Estimated by a model fitted to DFT

[ML-HSE06] monoclinic HfO2, substitutional Si on the O site paired with F occupying one O site at nearest-neighbour distance (remark: shallow levels aren't counted): -1/-3 ionization level above the VBM = 5.65 eV